| Formula | Space group | Theory | Result |
|---|---|---|---|
| PdPt2Zn | P4/mmm | ML-r2SCAN | reflectance (dip in reflectance) 59 % |
| MgS2Zn | R3m | ML-r2SCAN | total infrared intensity 1332 km/mol |
| SrCuAu | P-6m2 | ML-r2SCAN | lowest plasmon 6 eV |
| Ni14PtTa | Immm | ML-r2SCAN | cohesive energy with spin-orbit coupling 4.8 eV/atom |
| Cu2F8LaRb | I422 | ML-r²SCAN shifted to the HSE06 gap | refractive index at 589 nm (across c) 1.5 |
| Ca3MgSi2O8 (tricalcium magnesium disilicate) | C2/c | ML-r2SCAN | universal anisotropy index 0.5 |
| CoNb5P7Ti6 | P6_3 | ML-r2SCAN | Young's modulus 271 GPa |
| CrNpO6Pd | P-31c | ML-r2SCAN | estimated band gap with spin-orbit coupling 0.5 eV |
| Cs2O8Se2 | P2_1/c | ML-r2SCAN | widest phonon gap 320 cm-1 |
| Ga3Ir2La | Cmcm | ML-r2SCAN | reflectance (550 nm) 51 % |
| Gd6O12TeZn4 | I-43m | ML-r2SCAN | electron polaron mass 0.5 m_e |
| AuSn2Zn | P-3m1 | ML-r2SCAN | transverse sound speed 1.6 km/s |